Estimates, from a fitted model

For each compound: ML-estimated thermal conductivity [W/(m K)]; ML-estimated mean atomic volume [Å³ per atom]; ML-estimated modulus of compression [GPa]; ML-estimated Debye temperature [K]; ML-estimated melting temperature [K]
Na3LaBe12Sb10: 3.91, 20.3, 52, 291, 1307
GePbS₂: 0.84, 23.4, 41, 192, 976
VAu₃Te₄: 0.97, 27.6, 31, 142, 891
Pr₂Hf₂S₇: 1.00, 22.0, 80, 283, 1810
Gd2.96Pb0.04Fe5O12: 4.38, 12.11, 160, 492, 1866
Er2Pd2O7: 4.81, 11.53, 210, 440, 1917
Na₄SrBN₃: 2.71, 15.51, 49, 358, 1074
Se₂I₆O₂₅: 1.78, 15.53, 23, 230, 466
PtBr₄: 1.39, 28.3, 16, 126, 510
Zr0.82Ti0.18CoSb: 11.4, 18.30, 130, 394, 1859
AlAgAs₃H₅O₁₂: 1.45, 10.99, 48, 361, 763
SrB2Se4: 1.94, 22.7, 34, 226, 1061
Na₂Sr₁₂Sb₆N₂O₉: 1.05, 22.9, 53, 275, 1532
TiScSb: 10.4, 21.0, 80, 301, 1989
hexagonal Cd₀.₉₈Zn₀.₀₂S [P6₃mc]: 9.4, 25.0, 61, 217, 1653
OGe₃As₃: 2.78, 22.3, 34, 244, 898
Li₈TiAs₄: 2.62, 17.26, 35, 368, 1260
Fe₂GeS₅: 3.85, 19.40, 57, 320, 1254
CsVWS6 [Fd-3m]: 1.21, 26.6, 18, 165, 1089
NaCr₀.₈Fe₀.₂O₂: 5.3, 10.30, 140, 589, 1672
Cs3AsS4: 0.77, 35.2, 16, 135, 933
Lu₀.₉₉LiAu₀.₀₁F₄: 4.66, 11.58, 90, 355, 1131
RbNa₅Mo₉O₃₀: 2.32, 14.48, 36, 296, 965
trigonal Cr₂.₇₆Sb₀.₂₄C₉S₂₂ [P3̄]: 2.83, 23.9, 11, 208, 613
Si₀.₂₅Sn₀.₇₅: 9.7, 29.6, 55, 248, 662
SmTeClO₃: 1.37, 18.44, 49, 245, 1292
MoCl₄: 3.15, 23.9, 17, 186, 557
Tl₀.₈₁In₀.₉Sn₀.₁₉Se₂: 0.403, 28.2, 26, 151, 931
CsBaBi: 0.63, 48.1, 17, 109, 1129
CuSbIr [F-43m]: 13.8, 16.68, 150, 245, 1370
SnMoO₄: 7.5, 11.63, 200, 531, 1637
Tb₂FeSe₄: 1.42, 24.6, 63, 226, 1668